Task: estimate the ML-DFT (r2SCAN) result for a (001) slab of orthorhombic ZrAsP in No. 51.
Answer: WF 5.36 eV

Q: What does ML-DFT (PBEsol) give for the (11-22) surface of YCuZn4 in P-6m2?
A: The WF is 4.05 eV.